Estimates for ideal, clean interfaces

estimated r2SCAN+rVV10 predicts that Tm(0001) on a MgB9N(0001) substrate (remark: this method failed a lab check: work of separation) has a work of interfacial separation of 3.02 J/m².
estimated r2SCAN+rVV10 predicts that BeS(110) on a CaZnF4(101) substrate has a work of interfacial separation of 1.52 J/m².
estimated r2SCAN+rVV10 gives TiO(20-1) on a Nb(100) substrate a work of interfacial separation of 2.92 J/m².
estimated r2SCAN+rVV10 gives Cmcm SrSn(010) on P63/mmc Ti(10-11) a work of interfacial separation of 1.54 J/m².
estimated r2SCAN+rVV10 predicts that V3Ge(110) on a LiZnN(110) substrate (remark: this method failed a lab check: work of separation) has a work of interfacial separation of 3.46 J/m².
estimated r2SCAN+rVV10 predicts that Fm-3m GeTe(110) on Fdd2 Ba3P4(110) has a work of interfacial separation of 0.67 J/m².
estimated r2SCAN+rVV10 gives SnS2(0001) on a BaSb2O6(11-20) substrate a work of interfacial separation of 0.23 J/m².
estimated r2SCAN+rVV10 gives P42/mnm GeO2(110) on P21/c SrBiO3(10-1) a work of interfacial separation of 2.04 J/m².
estimated r2SCAN+rVV10 gives Cmcm La3TaO7(110) on P-3m1 MgBr2(0001) a work of interfacial separation of 0.29 J/m².
estimated r2SCAN+rVV10 predicts that TmTl(100) on a TiRe(100) substrate has a work of interfacial separation of 3.69 J/m².
estimated r2SCAN+rVV10 gives Fd-3m YNi2(111) on I-42d SiO2(101) (remark: this method failed a lab check: work of separation) a work of interfacial separation of 3.3 J/m².
estimated r2SCAN+rVV10 predicts that Pm-3m SrZrO3(110) on Pm-3m BaZrO3(100) has a work of interfacial separation of 1.23 J/m².